Neural-network predictions for known or invented materials (not simulated directly)

1. PtS2Se4Ta2 [C2/m]: ML-r2SCAN+rVV10 incompressibility 44.6 GPa
2. Mn2P2S7 [C2/m]: ML-PBEsol+U high-frequency relative permittivity 6.22
3. amorphous P46Si34Zr20 oxide: ML-r2SCAN with HSE06's shift (remark: a learned potential made the glass; this method failed a lab check) predicted Tauc band gap 5.97 eV
4. AgGa7Gd8O24 [P1]: ML-DFT-r2SCAN predicted electronic band gap 0.67 eV